Calculated results with some random noise added

Calculations on N on the S site neighboring a Mo vacancy defect in 2H-molybdenum(IV) sulfide in P6<sub>3</sub>/mmc with approximate HSE (remark: N_S–v_Mo(-1) can rearrange into a lower defect; the host may rearrange around N_S–v_Mo(-2); N_S–v_Mo can rearrange into a lower defect) yield an E(-1/-2) - E<sub>VBM</sub> of 1.35 eV.